{"compound": "SrAlAsTe", "space_group": "Cmc21, orthorhombic", "method": "ML-r2SCAN", "electronic part of the relative permittivity (εel)": 7.3}
{"compound": "Sn(P3)F", "space_group": "P-6m2", "method": "ML-PBE0", "electronic part of the relative permittivity (εel)": 7.6}
{"compound": "TeI", "space_group": "C2/m, monoclinic", "method": "ML-r2SCAN", "r2SCAN high-frequency relative permittivity": 11}
{"compound": "Rb2Pb2Ge2O7", "space_group": "P-3m1, trigonal", "method": "ML-r2SCAN", "r2SCAN high-frequency relative permittivity": 3.4}